Estimated by a model fitted to DFT

- Im-3m W(110) on R-3m B6As(10-11): ML-predicted r²SCAN+rVV10 (remark: this method failed a lab check: work of separation) work of separation 4.2 J/m^2